Within ML-r2SCAN, orthorhombic MgPd2In (space group Cmcm, No. 63) is found to have a plasma frequency ω_p of 6.9 eV.
cubic Sr4Ir3 (space group I-43d, No. 220) was studied in ML-r2SCAN, where its plasma frequency ω_p equals 2.1 eV.
rhombohedral Sr3Tb3Ir4Rh8 (space group R-3m, No. 166) was studied in ML-r2SCAN, where its plasma frequency ω_p equals 3.1 eV.
Mg6Re2Ag3Ru (space group Pmmm) was studied in ML-r2SCAN, where its plasma frequency ω_p equals 4.0 eV.
monoclinic Ni2Cu2Zn (space group C2/m, No. 12) was studied in ML-r2SCAN, where its plasma frequency ω_p equals 5.7 eV.
Al8C3Sb2 (space group C2/m) was studied in ML-r2SCAN, where its plasma frequency ω_p equals 2.8 eV.
Within ML-r2SCAN, orthorhombic Ru5RhCr6 (space group Cmmm, No. 65) is found to have a plasma frequency ω_p of 4.4 eV.
Within ML-r2SCAN, orthorhombic Pt6Zn6Sn (space group Immm, No. 71) is found to have a plasma frequency ω_p of 5.2 eV.
Within ML-r2SCAN, orthorhombic TiCu2Sc2 (space group Immm, No. 71) is found to have a plasma frequency ω_p of 2.9 eV.
Within ML-r2SCAN, monoclinic La4Au5W2 (space group P2/m, No. 10) is found to have a plasma frequency ω_p of 2.9 eV.
Within ML-r2SCAN, La2Ni3 (space group Cmcm) is found to have a plasma frequency ω_p of 2.8 eV.
tetragonal Y3PdGa12 (space group P4/mmm, No. 123) was studied in ML-r2SCAN, where its plasma frequency ω_p equals 5.0 eV.
orthorhombic Ba9Al2Ni2IrPd4 (space group Pnma, No. 62) was studied in ML-r2SCAN, where its plasma frequency ω_p equals 1.6 eV.
hexagonal MgAgIr (space group P-62m, No. 189) was studied in ML-r2SCAN, where its plasma frequency ω_p equals 4.3 eV.
Within ML-r2SCAN, LaMg2IrIn (space group P4/mmm) is found to have a plasma frequency ω_p of 3.6 eV.
Within ML-r2SCAN, tetragonal Ni4Ag8Sn2Ge6Pt3C (space group P-4m2, No. 115) is found to have a plasma frequency ω_p of 4.7 eV.
triclinic Zn2Au5Si2 (space group P-1, No. 2) was studied in ML-r2SCAN, where its plasma frequency ω_p equals 5.2 eV.
Within ML-r2SCAN, orthorhombic CaZn2Al (space group Cmcm, No. 63) is found to have a plasma frequency ω_p of 4.7 eV.
Within ML-r2SCAN, ZrAlCo4 (space group F-43m) is found to have a plasma frequency ω_p of 3.3 eV.
tetragonal Ti2Mn3Sb2Rh6O22 (space group P4_2/mnm, No. 136) was studied in ML-r2SCAN+U, where its plasma frequency ω_p equals 0.7 eV.
Within ML-r2SCAN, Pt4Cu4Au5 (space group I4/m) is found to have a plasma frequency ω_p of 4.8 eV.
orthorhombic Ti18Ga6Fe3Si2Ru6 (space group Fddd, No. 70) was studied in ML-r2SCAN, where its plasma frequency ω_p equals 1.6 eV.
Within ML-r2SCAN, V5Se2S6 (space group P63/mmc) is found to have a plasma frequency ω_p of 0.6 eV.
orthorhombic La2Pt4Ga3 (space group Cmce, No. 64) was studied in ML-r2SCAN, where its Drude plasma frequency calculated with r2SCAN equals 3.0 eV.